Surrogate-model predictions for possibly hypothetical materials

Q: What does ML-r2SCAN with HSE06 band edges give for Os deposited on O-terminated diamond(001) (remark: this method failed a lab check)?
A: The electron barrier is 3.24 eV.

Task: estimate the ML-r2SCAN with HSE06 band edges result for Ta3B4 deposited on β-Ga2O3(100) (remark: this method failed a lab check).
Answer: electron barrier 0.34 eV

Q: What does ML-r2SCAN with HSE06 band edges give for Y3Ge5 deposited on GaSb(110) (remark: this method failed a lab check)?
A: The electron barrier is 0.27 eV.

Task: estimate the ML-r2SCAN with HSE06 band edges result for PdSb2 deposited on 4H-SiC(0001) (remark: this method failed a lab check).
Answer: electron barrier 1.44 eV

Q: What does ML-r2SCAN with HSE06 band edges give for Ti3SiC2 deposited on Si(001), with interfacial S (remark: this method failed a lab check)?
A: The electron barrier is 0.36 eV.

Q: What does ML-r2SCAN with HSE06 band edges give for Ta3Sb on GaN(0001) (remark: this method failed a lab check)?
A: The electron barrier is 0.52 eV.

Task: estimate the ML-r2SCAN with HSE06 band edges result for SrGe deposited on Ga2AsP(001) (remark: this method failed a lab check).
Answer: electron barrier 0.92 eV

Q: What does ML-r2SCAN with HSE06 band edges give for VPd3 deposited on β-Ga2O3(100) (remark: this method failed a lab check)?
A: The electron barrier is 0.61 eV.